# Approximate values from a learned model for materials that may not exist (not simulated directly)

* C2/m CoGe(110) on Pmn2_1 Ag3PSe4(010): ML-r2SCAN+rVV10 with HSE06 band edges (remark: this method failed a lab check) electron barrier 0.7 eV
* Cmcm TiSi2(010) on I4/mmm Ba2ZrS4(001): ML-r2SCAN+rVV10 with HSE06 band edges (remark: this method failed a lab check) electron barrier -0.7 eV
* Pnma PtGe(011) on R-3m Ba3V2O8(0001): ML-r2SCAN+rVV10 with HSE06 band edges (remark: this method failed a lab check) electron barrier 1.6 eV
* Pnma Pd3B(001) on C222_1 Y3TaO7(100), lattice match 2: ML-r2SCAN+rVV10 with HSE06 band edges (remark: this method failed a lab check) electron barrier 2.3 eV